{"formula": "monoclinic Ba3In3N5(100) slab", "sg": "C2/c", "xc": "ML-r²SCAN", "valence band maximum below the vacuum level [eV]": 2.52}
{"formula": "triclinic MgSi4C3N2(101) slab", "sg": "P-1", "xc": "ML-r²SCAN", "valence band maximum below the vacuum level [eV]": 4.61}
{"formula": "monoclinic Ba2YTaO6 (barium yttrium tantalate)", "sg": "C2/m", "case": "(11-2) face", "xc": "ML-r²SCAN", "valence band maximum below the vacuum level [eV]": 5.60}
{"formula": "triclinic Ag24Te8BrO32F7(101) slab", "sg": "P1", "xc": "ML-r²SCAN", "valence band maximum below the vacuum level [eV]": 5.96}
{"formula": "PTe", "sg": "Cmc21", "case": "(010) surface", "xc": "ML-r²SCAN", "valence band maximum below the vacuum level [eV]": 4.91}
{"formula": "rhombohedral Rb2CeTe3O12(21-31) slab", "sg": "R-3m", "xc": "ML-r²SCAN", "valence band maximum below the vacuum level [eV]": 5.46}
{"formula": "LaYSiS5", "sg": "C2/c", "case": "(100) surface", "xc": "ML-r2SCAN+rVV10", "valence band maximum below the vacuum level [eV]": 6.02}
{"formula": "MgCdPo2", "sg": "Pnma", "case": "(100) surface", "xc": "ML-r2SCAN+rVV10", "valence band maximum below the vacuum level [eV]": 5.31}
{"formula": "GaTi2SbO8", "sg": "P21/c", "case": "(001) surface", "xc": "ML-r²SCAN", "valence band maximum below the vacuum level [eV]": 7.79}
{"formula": "monoclinic KTl3Te4As2(010) slab", "sg": "Cm", "xc": "ML-r2SCAN+rVV10", "valence band maximum below the vacuum level [eV]": 4.38}
{"formula": "orthorhombic Na2ZnSiO4 (sodium zinc orthosilicate)", "sg": "Pmn21", "case": "(010) face", "xc": "ML-r²SCAN", "valence band maximum below the vacuum level [eV]": 4.80}
{"formula": "tetragonal Ag6Te3Se4S8(100) slab", "sg": "I4/m", "xc": "ML-r2SCAN+rVV10", "valence band maximum below the vacuum level [eV]": 5.24}